According to ML-r²SCAN, Y₃Mg₂Co₃Sn₂W₃O₂₄ [P1] has a bulk modulus of 174 GPa.
At the ML-r²SCAN level, Sr₇ZnSn₈O₂₄ [P4̄m2] shows a bulk modulus of 164 GPa.
At the ML-r²SCAN level, Tb₂Cu₃Sn₅ [Ibam] shows a bulk modulus of 82 GPa.
According to ML-r2SCAN+rVV10, Ge3As2Se3 [Cm] has a bulk modulus of 31 GPa.
According to ML-r²SCAN, Mn13Mo2 [P-1] has a bulk modulus of 86 GPa.
At the ML-r2SCAN+rVV10 level, Cs₂RuF₆ [R3m] shows a bulk modulus of 26 GPa.
At the ML-r²SCAN level, YCoN2 [Amm2] shows a bulk modulus of 155 GPa.
At the ML-r2SCAN+rVV10 level, K4CuTe3 [I4/mcm] shows a bulk modulus of 20 GPa.
According to ML-PBEsol, RaTbHg₂Tl₂ [Immm] has a bulk modulus of 44 GPa.
At the ML-r²SCAN level, Zr₂Ni₂Mg [P4/mbm] shows a bulk modulus of 121 GPa.
According to ML-r²SCAN, Cd₂TlIn₅Ge₂As₂P₈ [P4̄2₁m] has a bulk modulus of 66 GPa.
At the ML-r²SCAN level, Mg₂ZnCo₇B₅ [Pm3̄m] shows a bulk modulus of 201 GPa.